README: all listed values are machine-learned estimates of what the stated method would give and should not be cited as calculations or measurements. Some random noise has been added.

The segregation energy for interstitial oxygen at the Si(110) face beneath a layer of HfGe2 (remark: an idealized interface), according to surrogate DFT (r2SCAN), is about -0.65 eV.
In surrogate DFT (r2SCAN), the dopant segregation energy (best interface site relative to the semiconductor interior, negative if the interface is preferred) associated with interstitial carbon at the Si(100) face beneath a layer of W (bcc) (remark: an idealized interface) is -3.3 eV.
Using surrogate DFT (r2SCAN), we find that the segregation energy (negative when the best interface site is more stable than a site inside the semiconductor) for interstitial palladium at the TiO2/Ge(100) interface (remark: an idealized interface; a learned potential made the glass) is about -0.96 eV.
System: interstitial chlorine at the junction of Ta (bcc) and Si(110) (remark: an idealized interface); functional: surrogate DFT (r2SCAN); dopant segregation energy (best interface site relative to the semiconductor interior, negative if the interface is preferred): -3.6 eV.
The surrogate DFT (r2SCAN) value of the dopant segregation energy (best interface site relative to the semiconductor interior, negative if the interface is preferred) for the Hf (hcp)/Si(110) heterointerface hosting one scandium atom in an interstitial position (remark: an idealized interface) is about -2.6 eV.
Q: What is the surrogate DFT (r2SCAN) interface segregation energy for substitutional zinc on the Si site at an interface site in the BaGe6/Si(110) stack (remark: an idealized interface)? A: -1.49 eV.
Evaluating the segregation energy (best interface site versus semiconductor bulk, negative values favour pile-up) for interstitial chlorine at the interface of Si(110) with an overlayer of NbGe2 (remark: an idealized interface) with surrogate DFT (r2SCAN) gives about -3.9 eV.
For aluminum substituting for Si at an interface site in the HfGe (FeB type)/SiGe(100) stack (remark: an idealized interface), surrogate DFT (r2SCAN) gives the bulk-to-interface transfer energy (dopant energy at the best interface site minus that in the semiconductor) as -0.2 eV.
Within the surrogate DFT (r2SCAN) approximation, the interfacial segregation energy (energy at the preferred interface site, taking the semiconductor interior as zero) for the scandium interstitial at the Si(110) face beneath a layer of LaGe (remark: an idealized interface) takes the value about -2.1 eV.
The value we adopt for the surrogate DFT (r2SCAN) interface segregation energy (lowest-energy interface site minus semiconductor bulk site) of the iron interstitial at the MoN/Si(110) interface (remark: an idealized interface) is -1.09 eV.
Result for Zr0.7La0.3O1.85 on Si(100) with zinc on the Si sublattice at the interface (remark: an idealized interface; a learned potential made the glass), surrogate DFT (r2SCAN) level, interface segregation energy (referenced to the dopant inside the semiconductor, negative if the best interface site attracts it): about 0.2 eV.
Method: surrogate DFT (r2SCAN); property: interfacial segregation energy (energy at the preferred interface site, taking the semiconductor interior as zero); structure: zirconium at an interstitial site sitting between the La0.8Si0.2O1.6 film and the Si(100) surface (remark: an idealized interface; a learned potential made the glass); value: about 0.1 eV.
Next is Hf (hcp) on Si(100) with substitutional carbon at the interface (remark: an idealized interface), where surrogate DFT (r2SCAN) puts the segregation energy (minimum dopant energy over interface sites minus its energy within the semiconductor) at about -1.6 eV.
This section concerns the Ta_i defect at an interface site in the Ga/Si(111) stack (remark: an idealized interface), whose segregation energy (negative when the best interface site is more stable than a site inside the semiconductor) in surrogate DFT (r2SCAN) is -2.75 eV.
The table lists the surrogate DFT (r2SCAN) segregation energy (minimum dopant energy over interface sites minus its energy within the semiconductor) for an extra ruthenium atom between lattice sites at the buried interface of CoSi-covered Si(111) (remark: an idealized interface) as -2.23 eV.
